Task: estimate the ML-r²SCAN result for NaYF4 [I41/amd].
Answer: static relative permittivity 7.8

Q: What does ML-r2SCAN+U and HSE06 give for NiSc2O4 [Fd-3m]?
A: The static relative permittivity is 15.0.